# Approximate values from a learned model for materials that may not exist

crystal & symmetry & system & theory & remark & result \\
\hline
Ag$_{2}$CdGeTe$_{4}$ & #121 & 300 K & ML-r²SCAN & - & k$_{L}$ (no isotope scattering) 0.97 W m-1 K-1 \\
amorphous Ga66Al34 oxynitride with 25% N & - & - & ML-r2SCAN+rVV10 & a learned potential made the glass & ρ 4.56 g/cc \\
cubic SrF$_{2}$(111) with a TiO$_{2}$(110) [P4$_{2}$/mnm] overlayer & - & - & ML-r2SCAN+rVV10 with HSE06 band edges & - & VBO (TiO$_{2}$ relative to SrF$_{2}$) 2.48 eV \\
Sr0.5Ca0.5SnO3/SrZr0.75Sn0.25O3 on NaNbO3(001) & - & - & an ML model of a dielectric-dependent hybrid+SOC & this method failed a lab check & VBO (Sr$_{0.5}$Ca$_{0.5}$SnO$_{3}$ relative to SrZr$_{0.75}$Sn$_{0.25}$O$_{3}$) -0.23 eV \\
Cr$_{3}$Si deposited on 4H-SiC(000$\bar{1}$) & - & - & ML-r2SCAN with HSE06 band edges & this method failed a lab check & barrier height Φ$_{Bn}$ 1.34 eV \\
calcium vanadium oxide (Ca$_{2}$V$_{2}$O$_{7}$) & #2 & neutral vacant vanadium site (Va$_\text{V}$), under vanadium-rich conditions & ML-r²SCAN & - & energy of formation 11.56 eV \\
intermetallic Hg$_{4}$Pm$_{2}$TlSn (11$\bar{2}$3) surface & #166 & - & ML-r²SCAN & - & surface energy per unit area 0.66 J/m^2 \\
intermetallic Rh$_{2}$CuZn & #12 & - & ML-r²SCAN & - & bulk modulus B 202 GPa \\
amorphous Ti$_{0.45}$Al$_{0.38}$Hf$_{0.12}$Ge$_{0.05}$O$_{1.81}$ & - & - & ML-r2SCAN+rVV10 & a learned potential made the glass & modulus of elasticity in tension 138 GPa \\
Na$_{2}$Rh$_{2}$GeO$_{6}$ & #12 & - & ML-r²SCAN & - & formation enthalpy -1.51 eV/atom \\
francium copper bromide (Fr$_{3}$CuBr$_{5}$) & #127 & - & ML-r2SCAN+rVV10 & - & formation enthalpy -1.50 eV/atom \\
β-Ga$_{2}$O$_{3}$/β-Al$_{1.25}$In$_{0.5}$Ga$_{0.25}$O$_{3}$, pseudomorphic on β-Al$_{0.5}$Ga$_{1.5}$O$_{3}$(001) & - & - & an ML model of a dielectric-dependent hybrid+SOC & this method failed a lab check & CBO (β-Al$_{1.25}$In$_{0.5}$Ga$_{0.25}$O$_{3}$ relative to β-Ga$_{2}$O$_{3}$) 0.40 eV \\
calcium cadmium hafnium fluoride (Ca$_{3}$CdHf$_{4}$F$_{16}$) & #71 & (011) surface & ML-r2SCAN+U & - & surface energy per unit area 0.47 J/m^2 \\
BaGeMoO$_{6}$ (0001) surface & #149 & - & ML-r2SCAN+U & - & surface energy per unit area 0.67 J/m^2 \\
CaPtGa2O5 & P2/m & - & ML-r2SCAN+U & - & shear modulus of elasticity 56 GPa \\
Zn$_{0.875}$Mg$_{0.125}$S$_{0.4375}$Se$_{0.3125}$Te$_{0.25}$/GaAsSb (50% Sb), pseudomorphic on InP(001) & - & - & ML-HSE06+SOC & this method failed a lab check & CBO (GaAs$_{0.5}$Sb$_{0.5}$ relative to Zn$_{0.875}$Mg$_{0.125}$S$_{0.4375}$Se$_{0.3125}$Te$_{0.25}$) -0.20 eV \\
intermetallic Zn$_{4}$Cu$_{6}$Ni$_{3}$ & #166 & - & ML-r²SCAN & - & predicted band gap 0.00 eV \\
intermetallic BaIr$_{4}$In$_{2}$Sn$_{4}$ & #121 & - & ML-r²SCAN & - & predicted band gap 0.13 eV \\
bilayer TaOsSe4 & - & - & ML-r2SCAN+rVV10 & this method failed a lab check & ideal work of separation 0.356 J/m^2 \\
amorphous N78Y22 oxynitride with 50% N & - & - & ML-r²SCAN & a learned potential made the glass & dielectric constant κ (static) 9.3 \\
Cs2Mo2O7 & Cc & (021) surface, from the bulk band edges & ML-r2SCAN+U & - & IP 6.94 eV \\
β-Al0.5Ga1.5O3/β-Al0.25In0.25Ga1.5O3 on β-AlGaO3(−201) & - & - & an ML model of a dielectric-dependent hybrid+SOC & this method failed a lab check & CBO (β-Al$_{0.25}$In$_{0.25}$Ga$_{1.5}$O$_{3}$ relative to β-Al$_{0.5}$Ga$_{1.5}$O$_{3}$) -0.31 eV \\
Hg0.1875Zn0.8125S0.25Se0.75/Al0.6875Ga0.3125As0.625Sb0.375 on Al0.75Ga0.25P(110) & - & - & ML-HSE06+SOC & this method failed a lab check & VBO (Hg$_{0.1875}$Zn$_{0.8125}$S$_{0.25}$Se$_{0.75}$ relative to Al$_{0.6875}$Ga$_{0.3125}$As$_{0.625}$Sb$_{0.375}$) -1.20 eV \\
monoclinic Y$_{2}$GeO$_{5}$(110) grown on tetragonal Ta$_{2}$B(001) & - & - & ML-r2SCAN+rVV10 & this method failed a lab check & work of separation W$_{sep}$ 2.49 J/m^2 \\
Cr & Im-3m & dilute Ca solute & ML-r²SCAN & - & enthalpy of dissolution of the solute from its elemental form 3.74 eV \\
potassium zirconium telluride (K$_{2}$ZrTe$_{3}$) & #63 & (110) surface & ML-r²SCAN & - & surface energy per unit area 0.17 J/m^2 \\
intermetallic Hf$_{6}$Mg$_{7}$SnRh$_{3}$ & #157 & neutral vacant Hf site (VHf), under hafnium-rich conditions & ML-r²SCAN & - & energy of formation 1.83 eV \\
PbGa2F6 & R3 & (11-23) surface & ML-r2SCAN+rVV10 & - & surface energy per unit area 0.43 J/m^2 \\
erbium gold arsenide (ErAuAs$_{2}$) & #174 & - & ML-r2SCAN+rVV10 & - & formation enthalpy -0.80 eV/atom \\
Sn & #139 & single titanium impurity atom & ML-r²SCAN & - & enthalpy of dissolution of the solute from its elemental form 0.60 eV \\
C$_{17}$H$_{17}$NO$_{2}$S & #4 & - & ML-r2SCAN+rVV10 & - & average electron effective mass 6.9 m_0 \\
GeAl2O4 & Fd-3m & (100) surface & ML-r²SCAN & - & surface energy per unit area 0.90 J/m^2 \\